cubic BaZn [Pm3̄m, No. 221] by ML-DFT-r2SCAN => elastic stiffness C12 13 GPa
Zr4PdAs [Cmmm] by ML-DFT-r2SCAN => ε_2^inter(5 eV) 10.0